A fitted model's guesses for known or invented materials

Formula  Symmetry  Functional  Universal elastic anisotropy index
Ga6AlSb2P5  P-43m  ML-r2SCAN+rVV10  0.38
PdCu7Zn5V6  P63/mcm  ML-r2SCAN meta-GGA  0.31
Na2Ca2Zn2N  I41/amd  ML-r2SCAN meta-GGA  1.00
Ni5Fe4Zn6Al5Mg2La3  R-3m  ML-r2SCAN meta-GGA  0.30
ZrIrIn  Pnma  ML-r2SCAN meta-GGA  2.75
ScLiK2I6  P-3m1  ML-r2SCAN+rVV10  1.30
Mg2InY6  Immm  ML-r2SCAN meta-GGA  0.57
CuGa3In3GeSb8  P1  ML-r2SCAN meta-GGA  0.77